Estimates from a network trained on simulations for materials that may not exist (not calculations).

CoAl(110) on LiCl(110) (rock salt structure)
functional: ML-r2SCAN+rVV10
remark: this method failed a lab check
work of separation: 0.53 J/m²

Ir (001) bonded to V-terminated 211 MAX-type V₂AlC (0001)
functional: ML-r2SCAN+rVV10
remark: this method failed a lab check
work of separation: 6.59 J/m²

Rh (001) bonded to spinel-type MgAl₂O₄ (001)
functional: ML-r2SCAN+rVV10
remark: this method failed a lab check
work of separation: 1.14 J/m²

AgMg (110) bonded to wurtzite-type AlN (10−10)
functional: ML-r2SCAN+rVV10
remark: this method failed a lab check
work of separation: 1.75 J/m²

In (101) bonded to δ-MoN-type MoN (0001)
functional: ML-r2SCAN+rVV10
remark: this method failed a lab check
work of separation: 1.78 J/m²

Rh (111) bonded to rutile-type SnO₂ (100)
functional: ML-r2SCAN+rVV10
remark: this method failed a lab check
work of separation: 1.75 J/m²

Pd (111) bonded to Zr-terminated 211 MAX-type Zr₂SnC (0001)
functional: ML-r2SCAN+rVV10
remark: this method failed a lab check
work of separation: 5.37 J/m²

Pb(111) on B-ended W2B(001) (CuAl2 structure)
functional: ML-r2SCAN+rVV10
remark: this method failed a lab check
work of separation: 1.47 J/m²

Pd (111) bonded to SiC (11−20) (4H type)
functional: ML-r2SCAN+rVV10
remark: this method failed a lab check
work of separation: 3.46 J/m²

CuAu (101) bonded to rhombohedral perovskite-type LaAlO₃ (10−14)
functional: ML-r2SCAN+rVV10
remark: this method failed a lab check
work of separation: 1.01 J/m²

Os(0001) on LiYF4(112) (scheelite structure)
functional: ML-r2SCAN+rVV10
remark: this method failed a lab check
work of separation: 0.59 J/m²

Sb (0001) bonded to Nb-terminated 211 MAX-type Nb₂AlC (0001)
functional: ML-r2SCAN+rVV10
remark: this method failed a lab check
work of separation: 2.14 J/m²

Cu (001) bonded to olivine-type Mg₂SiO₄ (100)
functional: ML-r2SCAN+rVV10
remark: this method failed a lab check
work of separation: 0.97 J/m²

CuZn (110) bonded to A-type sesquioxide-type La₂O₃ (0001)
functional: ML-r2SCAN+rVV10
remark: this method failed a lab check
work of separation: 0.85 J/m²

V(110) on Y2O3(110) (bixbyite structure)
functional: ML-r2SCAN+rVV10
remark: this method failed a lab check
work of separation: 1.80 J/m²

V (110) bonded to ruthenium diboride-type OsB₂ (110)
functional: ML-r2SCAN+rVV10
remark: this method failed a lab check
work of separation: 5.50 J/m²